Surrogate-model predictions

estimated r2SCAN+rVV10 gives RbYS2(0001) [R-3m] with a WN(0001) [P-6m2] overlayer (remark: this method failed a lab check: work of separation) a work of separation W_sep of 0.82 J/m².
estimated r2SCAN+rVV10 gives RuGa2(111) [Fddd] with a Ti2N(111) [P42/mnm] overlayer (remark: this method failed a lab check: work of separation) a work of separation W_sep of 3.18 J/m².
estimated r2SCAN+rVV10 gives Immm V3B4(110) on Fm-3m ThSe(100) a work of separation W_sep of 2.51 J/m².
estimated r2SCAN+rVV10 gives La2O2Te(103) [I4/mmm] with a TaB2(0001) [P6/mmm] overlayer (remark: this method failed a lab check: work of separation) a work of separation W_sep of 1.71 J/m².
estimated r2SCAN+rVV10 predicts that Li2Te(111) [Fm-3m] with a La2O3(0001) [P-3m1] overlayer has a work of separation W_sep of 0.75 J/m².
estimated r2SCAN+rVV10 predicts that BN(0001) [P63/mmc] with a TiCoSb(110) [F-43m] overlayer has a work of separation W_sep of 0.35 J/m².
estimated r2SCAN+rVV10 gives CoGe(110) [C2/m] with a Ni(100) [Fm-3m] overlayer a work of separation W_sep of 3.75 J/m².
estimated r2SCAN+rVV10 predicts that ZrO2(110) [Fm-3m] with a CsAu(110) [Pm-3m] overlayer has a work of separation W_sep of 0.59 J/m².
estimated r2SCAN+rVV10 gives P4/nmm TaMoN(001) on Fm-3m Pd(110) a work of separation W_sep of 2.7 J/m².
estimated r2SCAN+rVV10 gives RbSmO2(10-11) [R-3m] with a ScPt(110) [Pm-3m] overlayer (remark: this method failed a lab check: work of separation) a work of separation W_sep of 0.85 J/m².
estimated r2SCAN+rVV10 gives LaCu2(0001) [P6/mmm] with a CoGe2(201) [Cmce] overlayer a work of separation W_sep of 2.4 J/m².
estimated r2SCAN+rVV10 gives Pm-3n Nb3Sn(100) on P63/mmc Sr(0001) a work of separation W_sep of 1.84 J/m².